Estimated by a model fitted to DFT

According to ML-HSE06, an As atom occupying a C site next to Mo in place of one C atom in diamond (remark: shallow levels aren't counted) has a +1/0 level relative to the VBM of 2.97 eV.
At the ML-estimated HSE06 level, a single C atom replacing N and the P_N substitutional defect on neighbouring sites in bulk hexagonal BN (remark: shallow levels aren't counted) shows a E_C − ε(+1/0) of 4.07 eV.
According to ML-estimated HSE06, the +1 state of diffusing As interstitials in ZnO (wurtzite) has a migration enthalpy of 0.89 eV.
At the ML-estimated r2SCAN level, Si-site As with an adjacent Si vacancy [0] in SiC (P63mc) (4H) shows a diffusion barrier of 4.54 eV.
According to ML-HSE06, the Cu_i-Cu_i pair in diamond cubic Si has a binding energy in the neutral charge state of 0.63 eV.
According to ML-HSE06, Li replacing an Al atom next to N substituting for O in α-Al2O3 has a binding energy (positive if they attract) (Li_Al(0) + N_O(+2) → Li_Al–N_O(+2)) of 3.73 eV.
At the estimated HSE06 level, a complex of an As atom occupying an In site and Sn replacing an In atom in zinc-blende InP (F-43m) (remark: shallow levels aren't counted) shows a (+2/+1) level measured from the valence band maximum of 0.54 eV.
According to estimated HSE06, a complex of Mg at a site normally held by Si and the Te-on-N substitution at nearest-neighbour separation in sinoite (Si2N2O) (remark: shallow levels aren't counted) has a ε(0/-1) referenced to the valence band edge of 2.09 eV.
According to ML-predicted HSE06, K on Ga's site next to Sc on Ga's site in β-Ga2O3 (C2/m) (remark: shallow levels aren't counted) has a E(+2/+1) − E_VBM of 0.37 eV.
According to ML-HSE06, a H interstitial beside Si in place of one O atom in baddeleyite-type HfO2 has a complex binding energy for total charge +3 of 0.73 eV.
According to ML-HSE06, a nearest-neighbor pair of a vacant Ga site and a vacancy on the Ga site in wurtzite GaN (P63mc) has a binding energy of the neutral pair of 1.22 eV.
According to ML-predicted HSE06, the +3 state of diffusing As interstitials in SiO2 (P3221) (α-quartz) has a migration barrier of 0.57 eV.